Estimated by a model fitted to DFT

Task: estimate the surrogate r2SCAN+rVV10 result for P42/mmc PtS(001) on Fm-3m LiI(100).
Answer: work of separation 0.2 J/m2

Task: estimate the surrogate r2SCAN+rVV10 result for the ZrC(110)/TiN(001) interface (remark: this method has passed no lab check, and failed one on pairs that react).
Answer: work of separation 2.6 J/m2

Task: estimate the surrogate r2SCAN+rVV10 result for C2/m TaAs2(10-1) on R-3m KErTe2(10-11) (remark: this method failed a lab check: work of separation).
Answer: work of separation 0.4 J/m2

Q: What does surrogate r2SCAN+rVV10 give for P63/mmc Tl(0001) on Pm-3n Nb3Ge(111)?
A: The work of separation is 2 J/m2.

Q: What does surrogate r2SCAN+rVV10 give for L12 NbIr3(100)/rhombohedral Ti8C5(01-12)?
A: The work of separation is 4.7 J/m2.

Task: estimate the surrogate r2SCAN+rVV10 result for pyrite-type PdAs2(110)/anti-ThCr2Si2-type Gd2BiO2(103).
Answer: work of separation 1.3 J/m2

Q: What does surrogate r2SCAN+rVV10 give for orthorhombic Sr2SnS4(010)/half-Heusler VFeSb(110)?
A: The work of separation is 1.6 J/m2.

Task: estimate the surrogate r2SCAN+rVV10 result for orthorhombic Pd7Se4(110)/α-MoGe2(001).
Answer: work of separation 2.7 J/m2

Task: estimate the surrogate r2SCAN+rVV10 result for Fm-3m SnF3(111) on I-42d MgSiAs2(100).
Answer: work of separation 1.2 J/m2

Task: estimate the surrogate r2SCAN+rVV10 result for the ZnF2(100)/Os(0001) interface (remark: this method has passed no lab check, and failed one on pairs that react).
Answer: work of separation 0.9 J/m2

Q: What does surrogate r2SCAN+rVV10 give for Pm-3m YPt3(111) on P-4m2 AlGaAs2(100) [zincblende (110)] (remark: this method failed a lab check: work of separation)?
A: The work of separation is 2.2 J/m2.

Task: estimate the surrogate r2SCAN+rVV10 result for R-3m Pt3Te4(0001) on Fm-3m Al(111).
Answer: work of separation 0.8 J/m2

Task: estimate the surrogate r2SCAN+rVV10 result for tetragonal Pd4Se(100)/palmierite-type Ba3V2O8(01-12) (remark: this method failed a lab check: work of separation).
Answer: work of separation 0.9 J/m2

Task: estimate the surrogate r2SCAN+rVV10 result for Fm-3m HfC(100) on C2/m Y2Si2O7(010) (remark: this method failed a lab check: work of separation).
Answer: work of separation 1.4 J/m2

Task: estimate the surrogate r2SCAN+rVV10 result for CrB-type NiB(110)/cubic GaSb(110) (remark: this method failed a lab check: work of separation).
Answer: work of separation 1.7 J/m2

Q: What does surrogate r2SCAN+rVV10 give for orthorhombic BeSiN2(010)/orthorhombic Cs2P3(001)?
A: The work of separation is 0.5 J/m2.